Estimates from a network trained on simulations (not calculations):

ML-r²SCAN+rVV10 gives Cu$_{15}$Si$_{4}$(100) [I$\bar{4}$3d]/MgTe$_{2}$(100) [Pa$\bar{3}$] (remark: this method failed a lab check) a work of interfacial separation of 1.21 J/m2. ML-r²SCAN gives a (1 1 1) slab of ThCoSi$_{2}$ (space group Cmcm, #63) a surface energy per unit area of 1.60 J/m2. ML-r²SCAN+rVV10 with HSE06 band edges predicts that single-layer ZrNCl contacted by Tl(0001) (remark: this method failed a lab check) has a Schottky barrier to the conduction band of 0.10 eV. ML-r²SCAN gives a (1 1 1) slab of Mg$_{4}$ZnS$_{5}$ (space group P2$_{1}$, #4) a surface energy per unit area of 0.60 J/m2. ML-r²SCAN+U gives schneiderhöhnite (Fe$_{4}$As$_{5}$O$_{13}$) (300 K) a κ$_{L}$ (isotopically pure) of 3.12 W m⁻¹ K⁻¹. ML-r²SCAN predicts that K$_{6}$Ni$_{2}$P$_{6}$W$_{6}$O$_{31}$ (space group P1, #1) has a high-frequency relative permittivity of 3.49. ML-r²SCAN+rVV10 predicts that the (210) surface of Al3GaAs4 (space group P-43m) (from the bulk band edges) has an IP of 5.35 eV. ML-r²SCAN predicts that a (11$\bar{2}$0) slab of Sr$_{2}$Ga$_{3}$Si$_{4}$ (space group P$\bar{3}$m1, #164) has a vacuum work function of 3.72 eV. ML-r²SCAN predicts that Mg$_{7}$Ge$_{2}$Sb$_{2}$ (space group R$\bar{3}$m, #166) has a mean κ$_{lat}$ at room temperature with no phonon–isotope scattering (r2SCAN phonon BTE) of 2.59 W m⁻¹ K⁻¹. ML-r²SCAN, from the Fermi surface predicts that La$_{4}$Ta$_{2}$B$_{5}$ (space group C2/m, #12) has a direction-averaged plasma frequency of 2.60 eV. ML-r²SCAN gives Cr$_{3}$Pd$_{12}$Au (space group P4/mmm, #123) a B$_{0}$ of 170 GPa. ML-r²SCAN predicts that Y3Ag on amorphous SiO2 (remark: a learned potential made the glass) has a work of adhesion W$_{ad}$ for rigid separation of 3.30 J/m2. ML-r²SCAN predicts that Mn$_{9}$CrGaCo$_{7}$Pt$_{6}$ (space group I4/mmm, #139) has a ΔH$_{f}$ of -0.38 eV/atom. ML-r²SCAN gives Ba$_{2}$PtAgZn (space group P2$_{1}$/m, #11) a ρ(300 K) of 58 μΩ·cm. ML-r²SCAN+rVV10, quasi-harmonic to first order predicts that ZnBeTe$_{2}$ (space group Pna2$_{1}$, #33) has an average linear CTE at room temperature (r2SCAN) of 8.9 ×10⁻⁶ K⁻¹. ML-r²SCAN+rVV10 predicts that monolayer PdS2 on Os(0001) has a work of adhesion W$_{adh}$ for rigid separation of 2.79 J/m2. ML-r²SCAN+rVV10 predicts that FrLiCdSe$_{2}$ (space group I$\bar{4}$m2, #119) has a m$_{e}$* of 0.211 m_e. ML-r²SCAN+rVV10 predicts that TbMg(110) [Pm$\bar{3}$m]/MgAs$_{4}$(100) [P4$_{1}$2$_{1}$2] (remark: this method failed a lab check) has a work of interfacial separation of 1.91 J/m2. ML-r²SCAN predicts that a (0 0 1) slab of Lu$_{17}$Al$_{6}$VSe$_{36}$ (space group P1, #1) has a surface energy per unit area of 0.55 J/m2. an ML model of a dielectric-dependent hybrid + SOC predicts that a β-Ga$_{1.75}$In$_{0.25}$O$_{3}$/β-AlGa$_{0.5}$In$_{0.5}$O$_{3}$ heterostructure on a (010) β-Sc$_{2}$O$_{3}$ substrate (remark: this method failed a lab check) has a conduction-band offset (β-AlIn$_{0.5}$Ga$_{0.5}$O$_{3}$ minus β-In$_{0.25}$Ga$_{1.75}$O$_{3}$) of 0.26 eV. ML-r²SCAN+rVV10 with HSE06 band edges predicts that single-layer SnO contacted by Rh(100) (remark: this method failed a lab check) has a Schottky barrier to the conduction band of 2.08 eV. ML-r²SCAN on a learned potential's paths predicts that O diffusing interstitially in Ba$_{6}$Sr$_{8}$Sc$_{4}$Bi$_{2}$O$_{19}$ (space group P$\bar{4}$m2, #115) (path: the easiest) has a migration energy ΔE$_{m}$ of 0.92 eV. ML-r²SCAN gives HfPdCu (space group I4mm, #107) a ΔH$_{f}$ of -0.53 eV/atom. ML-r²SCAN predicts that the (001) surface of Sr2ZnPN (space group P21/m) has an IP of 2.49 eV.